| formula | symmetry | method | onset of direct absorption at 1 per μm [eV] |
|---|---|---|---|
| Si₁₀H₁₀Br₈N₂Sn | P1̄ | ML-r2SCAN+rVV10 shifted to the HSE06 gap | 3.16 |
| InMoO₄F | P4̄3m | ML-r2SCAN shifted to the HSE06 gap | 5.55 |
| RbIn6HSO14 | P212121 | ML-r2SCAN shifted to the HSE06 gap | 4.04 |
| C₈H₈Si₂Br₂ | C2/m | ML-r2SCAN+rVV10 shifted to the HSE06 gap | 3.99 |
| YWO4Cl | P-1 | ML-r2SCAN shifted to the HSE06 gap | 5.37 |
| C₄H₁₀HgI₄F₆N₂ | C2/c | ML-r2SCAN+rVV10 shifted to the HSE06 gap | 3.10 |
| Ti₄(CrO₄)₃ | Cc | ML-r2SCAN+U shifted to the HSE06 gap | 2.30 |
| GeGa₄O₇ | C2/c | ML-r2SCAN shifted to the HSE06 gap | 4.07 |
| AlMo₄Te₈ | F4̄3m | ML-r2SCAN shifted to the HSE06 gap | 0.92 |
| Ba₃Sr₂CaO₆ | C2/m | ML-r2SCAN shifted to the HSE06 gap | 4.05 |
| ZnCu2O6 | C2/m | ML-r2SCAN+U shifted to the HSE06 gap | 2.21 |
| NaMgMn3AgO8 | P1 | ML-r2SCAN+U shifted to the HSE06 gap | 2.55 |
| CsGaSb₄ | Pnma | ML-r2SCAN+rVV10 shifted to the HSE06 gap | 0.93 |
| NaBaB₉O₁₅ | R3c | ML-r2SCAN shifted to the HSE06 gap | 7.94 |
| ZnCa₄O₈ | R3̄m | ML-r2SCAN+U shifted to the HSE06 gap | 4.45 |
| K₃Ta₅Ag₂Br₃₀ | P1̄ | ML-r2SCAN+rVV10 shifted to the HSE06 gap | 2.50 |